orthorhombic FeNbO4 [#60], O_i, under the most favorable growth conditions for the defect by ML-r²SCAN with HSE06 band edges (remark: further charges may be stable) → formation energy with Fermi level at valence band top (charge +2) 0.98 eV
orthorhombic ScAsS3 [#62], Al_Sc, under the most favorable growth conditions for the defect by ML-r²SCAN+rVV10 with HSE06 band edges (remark: further charges may be stable) → formation energy with Fermi level at valence band top (charge +2) 0.63 eV
monoclinic Ca2PtSnO6 [#14], C_O, under the most favorable growth conditions for the defect by ML-r²SCAN with HSE06 band edges (remark: further charges may be stable) → formation energy with Fermi level at valence band top (charge +2) 5.50 eV
tetragonal Ga2SbP [#115], Sb_Ga, under the most favorable growth conditions for the defect by ML-r²SCAN with HSE06 band edges (remark: further charges may be stable) → formation energy with Fermi level at valence band top (charge +2) 1.02 eV
orthorhombic Rb2Li14Pb3O14 [#71], Al_Pb, under the most favorable growth conditions for the defect by ML-r²SCAN with HSE06 band edges (remark: further charges may be stable) → formation energy with Fermi level at valence band top (charge +2) 0.91 eV
monoclinic Sc2Se3 [#12], F_Se, under the most favorable growth conditions for the defect by ML-r²SCAN with HSE06 band edges (remark: further charges may be stable) → formation energy with Fermi level at valence band top (charge +2) 0.00 eV
tetragonal Mg2CdZnSe4 [#121], V_Se, under the most favorable growth conditions for the defect by ML-r²SCAN+rVV10 with HSE06 band edges (remark: further charges may be stable) → formation energy with Fermi level at valence band top (charge +2) -0.53 eV
norsethite BaMg(CO3)2 [#167], Ni_Mg, under the most favorable growth conditions for the defect by ML-r²SCAN with HSE06 band edges (remark: further charges may be stable) → formation energy with Fermi level at valence band top (charge +2) -1.16 eV
monoclinic Sr2V2O7 [#12], Mn_V, under the most favorable growth conditions for the defect by ML-r²SCAN with HSE06 band edges (remark: further charges may be stable) → formation energy with Fermi level at valence band top (charge +2) -1.09 eV
Ca2MgO3 [P-3m1], Cr on Ca's site, in the growth that favours it most by ML-r²SCAN with HSE06 band edges (remark: further charges may be stable) → formation energy with Fermi level at valence band top (charge +2) -3.79 eV
triclinic La2Si2O7 [#2], C_O, under the most favorable growth conditions for the defect by ML-r²SCAN with HSE06 band edges (remark: further charges may be stable) → formation energy with Fermi level at valence band top (charge +2) -2.29 eV
Sr3AlP3 [Cmce], C on P's site, in the growth that favours it most by ML-r²SCAN+rVV10 with HSE06 band edges (remark: further charges may be stable) → formation energy with Fermi level at valence band top (charge +2) 1.52 eV
rhombohedral Sc6SO12 [#148], In_O, under the most favorable growth conditions for the defect by ML-r²SCAN with HSE06 band edges (remark: further charges may be stable) → formation energy with Fermi level at valence band top (charge +2) -0.61 eV
Cd4TeSe2S [I-42m], Cd vacancy, in the growth that favours it most by ML-r²SCAN+rVV10 with HSE06 band edges (remark: further charges may be stable) → formation energy with Fermi level at valence band top (charge +2) 1.58 eV
orthorhombic BaSn2O5 [#64], V_Sn, under the most favorable growth conditions for the defect by ML-r²SCAN with HSE06 band edges (remark: further charges may be stable) → formation energy with Fermi level at valence band top (charge +2) 2.91 eV
trigonal Ba3Al3TaSi2O14 [#150], Li_Ba, under the most favorable growth conditions for the defect by ML-r²SCAN with HSE06 band edges (remark: further charges may be stable) → formation energy with Fermi level at valence band top (charge +2) 1.96 eV